About these data: all values are estimated by a machine-learned model of the named method and are neither calculated nor measured. Some random noise has been added.

The short answer is that the ML-estimated r2SCAN interfacial segregation energy for one Bi atom in place of a host Si atom at an interface site in the Rh2Si/Si(110) stack (remark: an idealized interface) is -1.5 eV.
For the relaxed work of adhesion of TiN(001) on ilmenite-type ZnTiO3(10-14) with O impurities at 1.4e15 cm⁻² trapped beneath the film (remark: this method failed a lab check: a work of adhesion's change between two substrates), ML-estimated r2SCAN+rVV10 yields about 0.6 J/m2.
Estimated binding energy (energy released when two neutral defects form a neutral pair) for Cl substituting for O with interstitial N as its nearest neighbour in rutile SnO2 (ML-estimated HSE06): about 1.63 eV.
For reference, the ML-estimated r2SCAN+rVV10 relaxed separation work for the Cu(111)/rhombohedral MoB2-type MoB2(10-14) junction incorporating S at 1/4 monolayer coverage (remark: this method has passed no lab check, and failed one on pairs that react) is about 1.47 J/m².
The ML-estimated r2SCAN functional places the bulk-to-interface transfer energy (dopant energy at the best interface site minus that in the semiconductor) for Sn substituting for Si at the buried interface of Ir (fcc)-covered Si(111) (remark: an idealized interface) at -0.52 eV.
